Predictions of a model fitted to DFT for real and hypothetical materials

BaLi4Zn24In7Ag28O16 (P3m1) / ML-r2SCAN meta-GGA / plasma frequency ω_p 3.5 eV
CoPt₂Zn intermetallic (Cmm2, orthorhombic) / ML-r2SCAN meta-GGA / plasma frequency ω_p 5.8 eV
Fe4Si3P3Rh8 (Pmmn) / ML-r2SCAN meta-GGA / plasma frequency ω_p 2.4 eV
Zr2Cr3Mn (R-3m) / ML-r2SCAN meta-GGA / plasma frequency ω_p 2.8 eV
Zr4NiZn (I422) / ML-r2SCAN meta-GGA / plasma frequency ω_p 2.9 eV
CuSn₂As₃Au₂Se₁₀ (P6₃/mmc, hexagonal) / ML-r²SCAN+rVV10 / plasma frequency ω_p 1.2 eV
Ni₅Ti₂Sn intermetallic (I4/mmm, tetragonal) / ML-r2SCAN meta-GGA / plasma frequency ω_p 2.7 eV
Pt₉Ag₃B₅ (platinum silver boride) (P6̄2m, hexagonal) / ML-r2SCAN meta-GGA / plasma frequency ω_p 4.0 eV